These calculated values have been blurred a little, so none is exact

Formula & Space group & System & Method & Remark & Result \\
\hline
monoclinic HfO2 & - & Lu_Hf substitution & approximate HSE06 & - & (+1/0) level measured from the valence band maximum 0.1 eV \\
HfZrO4 & Pc & Sc at a site normally held by Hf as a nearest neighbour of Ti at a site normally held by Hf, an ordered alloy & approximate HSE06 & - & ε(-2/-3) referenced to the valence band edge 5.43 eV \\
4H-SiC & - & complex of chlorine substituting for carbon and substitutional nitrogen on the carbon sublattice & approximate HSE06 & - & E(+1/0) − E_VBM 2.36 eV \\
monoclinic ZrO2 & P21/c & N_O-Ti_Zr pair & approximate HSE06 & N_O–Ti_Zr(+5) may not be converged & energy of the +5/+4 transition above the valence band top 0.98 eV \\
monoclinic Ga2O3 & - & Mo at a Ga site & approximate HSE06 & - & transition level above valence band (+3/+2) 1.36 eV \\